Surrogate-model predictions

We ran ML-DFT (r2SCAN) on monoclinic Sr₄Cu₂RhW₄C₇ (space group C2/m, No. 12) and found that its Ranganathan–Ostoja-Starzewski anisotropy index is 2.04.
We ran ML-DFT (r2SCAN) on BaSe (space group Fm-3m) and found that its Ranganathan–Ostoja-Starzewski anisotropy index is 1.18.
We ran ML-DFT (r2SCAN) on trigonal MgAl₂Ge₂ (space group P3̄m1, No. 164) and found that its Ranganathan–Ostoja-Starzewski anisotropy index is 0.50.
When CuMnGe2S6 (space group C2) is calculated with ML-r²SCAN+rVV10, the Ranganathan–Ostoja-Starzewski anisotropy index is 2.10.
When hexagonal Na₂B₃C₃ (space group P6₃/mcm, No. 193) is calculated with ML-DFT (r2SCAN), the Ranganathan–Ostoja-Starzewski anisotropy index is 9.0.
When tetragonal NbVHf₄Mo₂ (space group P4̄m2, No. 115) is calculated with ML-DFT (r2SCAN), the Ranganathan–Ostoja-Starzewski anisotropy index is 0.268.
We ran ML-DFT (r2SCAN) on cubic KBaYWO₆ (space group F4̄3m, No. 216) and found that its Ranganathan–Ostoja-Starzewski anisotropy index is 0.234.
We ran ML-DFT (r2SCAN) on monoclinic RaSrAl₄ZnO (space group Cm, No. 8) and found that its Ranganathan–Ostoja-Starzewski anisotropy index is 0.56.
When tetragonal ThAg₃Ga₄ (space group P4/mmm, No. 123) is calculated with ML-DFT (r2SCAN), the Ranganathan–Ostoja-Starzewski anisotropy index is 1.47.
We ran ML-DFT (r2SCAN) on cubic PdZn₃N (space group Pm3̄m, No. 221) and found that its Ranganathan–Ostoja-Starzewski anisotropy index is 0.46.
When tetragonal CsPO₂F₂ (space group I4₁/amd, No. 141) is calculated with ML-DFT (r2SCAN), the Ranganathan–Ostoja-Starzewski anisotropy index is 2.44.
When rhombohedral La₄PdAg₂Al (space group R3̄m, No. 166) is calculated with ML-DFT (r2SCAN), the Ranganathan–Ostoja-Starzewski anisotropy index is 0.88.